We used a machine-learned model to estimate what the named method would give for every value below; these are not calculations or measurements. Some random noise has been added.

If you need the total complex binding energy (summed formation energies of the neutral constituents minus that of the neutral cluster) for the dopant-decorated vacancy Al3SiV in α-Ge, estimated hybrid DFT (HSE06) gives 1.43 eV.
System: an interstitial vanadium atom adjacent to palladium on a lattice site in silicon (Si); functional: estimated hybrid DFT (HSE06); Eb (neutral defects, positive = bound): 1.9 eV.
As for a complex of substitutional selenium and substitutional tellurium in Ge, the E_b for neutral pair from neutral constituents (isolated defects minus complex) with estimated hybrid DFT (HSE06) comes out at 1.6 eV.
Using estimated hybrid DFT (HSE06), we find that the E<sub>bind</sub> (positive = bound) for neutral pair from neutral constituents for a defect pair of sulfur incorporated on the germanium sublattice and cobalt incorporated on the silicon sublattice in zincblende SiGe (long-range-ordered alloy) is about 2.2 eV.
Q: What is the estimated hybrid DFT (HSE06) binding energy (positive if they attract) (between neutral defects) for the B_i-B_i associate in α-Ge? A: 2.6 eV.
